Estimated by a model fitted to DFT

compound  method  remark  ideal work of separation [J m⁻²]
Fm-3m ScS(100) on I-42d CuBSe2(101)  estimated r2SCAN+rVV10  this method failed a lab check: work of separation  0.66
BaMg2Sb2(0001) [P-3m1]/KPrTe2(0001) [R-3m] interface  estimated r2SCAN+rVV10  -  0.42
Fd-3m YPt2(110) on P-421c Pd4S(100)  estimated r2SCAN+rVV10  -  3.18
Pm-3m YbIn(100) on P42/mnm GeO2(100)  estimated r2SCAN+rVV10  this method failed a lab check: work of separation  2.4
P-421c Pd4S(110) on Pm-3m Ti3InN(100)  estimated r2SCAN+rVV10  -  3.96
R-3m As(0001) on P63/mmc Ti2GaC(0001)  estimated r2SCAN+rVV10  -  2.82
PtTe2(0001) [P-3m1]/NdZn(111) [Pm-3m] interface  estimated r2SCAN+rVV10  -  1.96
ScS(100) [Fm-3m]/K3AuO(100) [Pm-3m] interface  estimated r2SCAN+rVV10  this method failed a lab check: work of separation  0.39
Ti5Se4(100) [I4/m]/Ta3Al2C(100) [P4132] interface  estimated r2SCAN+rVV10  -  1.85
Os(0001) on MoN(10−11) (δ-MoN structure)  estimated r2SCAN+rVV10  this method has passed no lab check, and failed one on pairs that react  4.61
Mo(110) [Im-3m]/SrTl(111) [Pm-3m] interface  estimated r2SCAN+rVV10  -  2.22
Cd(0001) on TaN-ended TaN(10−11) (tungsten carbide structure)  estimated r2SCAN+rVV10  this method has passed no lab check, and failed one on pairs that react  1.7
Rb2O(110) [Fm-3m]/Ca3PN(110) [Pm-3m] interface  estimated r2SCAN+rVV10  -  1.08
ScB2(10-11) [P6/mmm]/YPtSb(100) [F-43m] interface  estimated r2SCAN+rVV10  this method failed a lab check: work of separation  2.62
BiOF(001) [P4/nmm]/OsP2(101) [Pnnm] interface  estimated r2SCAN+rVV10  -  0.63
TiH2(112) [I4/mmm]/W2C(010) [Pbcn] interface  estimated r2SCAN+rVV10  -  3.43